crystal  symmetry  system  method  remark  result
monoclinic Tl₂S₅  C2/m  (110) surface  an ML model of the study of adsorption in HSE06+D4 (starting from r2SCAN+rVV10's structures)  -  E_ads of CO (HSE06+D4) -0.18 eV
bilayer CrInAs2S6  -  -  ML-r2SCAN+rVV10  this method failed a lab check  interfacial work of separation 0.277 J/m2
amorphous Sc40Nb38B22 oxynitride with 14% N  -  -  ML-r2SCAN with HSE06's shift  a learned potential made the glass; this method failed a lab check  predicted optical gap E_opt from Tauc extrapolation 3.81 eV
ZnCo2Cu2Sn3  I41md  -  ML-DFT (r2SCAN)  -  formation enthalpy 0.07 eV atom⁻¹